Estimates, from a fitted model

ML-estimated volume per atom [Å³/atom]:
Cs6U5V2O23, 18.98
WU3Na2O12, 13.94
Cu2Np (Fd-3m, No. 227), 16.99
Fe2UMgO6, 11.47
Bi2Zn2H8U2N2Se7, 18.98
CuNp (Fm-3m, No. 225), 19.40
actinium triiodide (AcI3), 40.7
UAg2O4 (Pccn, No. 56), 14.47
Al2ThSi2 (I4/mmm, No. 139), 20.6
CdTh (Pbcm, No. 57), 28.0
NpSiPd3, 16.73
Pd3NpK2S6, 22.9
CoIn2Pu, 20.6
In2V2PaKO11, 15.06
NaThMo2O8F, 14.38
ThCu2Al (Fm-3m), 18.16